# Learned estimates of DFT results (not first-principles results)

## film of Ni3Al on a-Al2O3
ML-DFT (r2SCAN) results
remark: a learned potential made the glass; this method failed a lab check
EWF: 4.26 eV

## film of crystalline Ta3HfC4 on a-HfSiO4, interfacial oxygen 2 nm⁻²
ML-DFT (r2SCAN) results
remark: a learned potential made the glass; this method failed a lab check
EWF: 5.11 eV

## film of crystalline Hf3MoC4 on a-HfO2
ML-DFT (r2SCAN) results
remark: a learned potential made the glass; this method failed a lab check
EWF: 4.12 eV

## film of Ti3Fe on a-Al2O3
ML-DFT (r2SCAN) results
remark: a learned potential made the glass; this method failed a lab check
EWF: 3.67 eV

## film of crystalline YZrN2 on a-ZrO2
ML-DFT (r2SCAN) results
remark: a learned potential made the glass; this method failed a lab check
EWF: 3.41 eV

## film of HfOs on a-SiO2
ML-DFT (r2SCAN) results
remark: a learned potential made the glass; this method failed a lab check
EWF: 3.77 eV

## crystalline HfTiN2 on amorphous HfSiO4
ML-DFT (r2SCAN) results
remark: a learned potential made the glass; this method failed a lab check
EWF: 3.80 eV

## film of largely disordered Sc3Ir on a-Al2O3
ML-DFT (r2SCAN) results
remark: a learned potential made the glass; this method failed a lab check
EWF: 3.38 eV